| crystal | space group | method | result |
|---|---|---|---|
| intermetallic Ac3Os | P6322, no. 182 | ML-r2SCAN, quasi-harmonic to first order | αV/3 at 300 K (r2SCAN) 10.5 10⁻⁶/K |
| PbSi7 | P-43m | ML-DFT-r2SCAN | average linear thermal expansion coefficient at 300 K 4.4 10⁻⁶/K |
| Zr2MnAl | I4mm | ML-DFT-r2SCAN | average linear thermal expansion coefficient at 300 K 9.9 10⁻⁶/K |
| lithium gallium carbide Li2GaC3 | P-3m1, no. 164 | ML-r2SCAN, quasi-harmonic to first order | αV/3 at 300 K (r2SCAN) 20.4 10⁻⁶/K |
| rubidium niobium tungsten oxide RbNbW2O9 | Cmm2, no. 35 | ML-r2SCAN, quasi-harmonic to first order | αV/3 at 300 K (r2SCAN) 6.8 10⁻⁶/K |
| copper chromium telluride CuCrTe2 | P-3m1, no. 164 | ML-r2SCAN+rVV10, quasi-harmonic to first order | αV/3 at 300 K (r2SCAN) 17.3 10⁻⁶/K |
| Gd2CuO4 | Cmce | ML-r2SCAN+U | average linear thermal expansion coefficient at 300 K 9.2 10⁻⁶/K |
| Sr24TiGe7O40 | Imm2, no. 44 | ML-r2SCAN, quasi-harmonic to first order | αV/3 at 300 K (r2SCAN) 10.9 10⁻⁶/K |
| AcCeBe4BN6 | C2/c, no. 15 | ML-r2SCAN, quasi-harmonic to first order | αV/3 at 300 K (r2SCAN) 7.6 10⁻⁶/K |
| MgTlCd2Ag3SnSe8 | P21/c, no. 14 | ML-DFT-r2SCAN | average linear thermal expansion coefficient at 300 K 6.6 10⁻⁶/K |
| MgRuB4 | Pbam | ML-r2SCAN, quasi-harmonic to first order | αV/3 at 300 K (r2SCAN) 6.6 10⁻⁶/K |
| bismuth orthoborate | R-3c, no. 167 | ML-DFT-r2SCAN | average linear thermal expansion coefficient at 300 K 6.3 10⁻⁶/K |
| Si3As | Pm-3m | ML-DFT-r2SCAN | average linear thermal expansion coefficient at 300 K 9.1 10⁻⁶/K |
| Na4Sr3TiCr3Ni | Cmcm, no. 63 | ML-r2SCAN, quasi-harmonic to first order | αV/3 at 300 K (r2SCAN) 25.3 10⁻⁶/K |
| HfAl3Si | Cm | ML-r2SCAN, quasi-harmonic to first order | αV/3 at 300 K (r2SCAN) 11.0 10⁻⁶/K |
| Rb8Sr6Sc6SnTe7O42 | R-3, no. 148 | ML-r2SCAN, quasi-harmonic to first order | αV/3 at 300 K (r2SCAN) 8.5 10⁻⁶/K |